Surrogate-model predictions

Task: estimate the ML-estimated r2SCAN+rVV10 result for cubic Si(111) on a zircon-type HfSiO4(101) substrate.
Answer: ideal work of separation (W_sep) 1.08 J/m²